Estimates, from a fitted model

# ML-estimated band gap [electron-volts]; ML-estimated formation enthalpy [eV/atom]; ML-estimated total thermal conductivity [W/(cm K)]; ML-estimated volume per atom [Å^3]
I3 Mn1 Rb1 (P6₃/mmc), 3.37, -1.19, 0.0060, 38.9
Ba3 Cl1 O8 Te3, 3.71, -2.17, 0.012, 19.57
Ba₃Sn₀.₄Bi₂.₆Se₈, 0.81, -1.18, 0.0046, 30.7
GeTe₀.₀₁S₀.₉₉, 1.58, -0.36, 0.019, 20.7
Co2FeC8O8, 3.59, -0.73, 0.048, 16.19
B₀.₉₅O₀.₀₅, 1.88, -0.29, 0.51, 7.44
KRbBi8S13, 1.10, -0.50, 0.0064, 26.8
Sm3Tl4Zn3BiTe11, 0.80, -0.81, 0.0045, 31.6
Ta₀.₆Nb₁.₄Ni₃S₈, 0.79, -0.83, 0.026, 18.03
As2 Pd1 Se4, 1.15, -0.23, 0.024, 24.3
CI₀.₇Se₀.₃, 2.08, 0.41, 0.024, 25.1
P2₁/m LaCuMgSe₂.₉₆S₀.₀₄, 1.94, -1.49, 0.010, 22.8
Cu2GeSe2.2S0.8, 1.12, -0.31, 0.013, 20.7
Ag1 Se2 Y1, 1.86, -1.39, 0.010, 24.8
LiIn₀.₈₃Te₂Ga₀.₁₇, 1.78, -0.70, 0.024, 31.5
Sn₀.₉₂Zr₀.₀₈O₂, 4.04, -2.12, 0.39, 11.89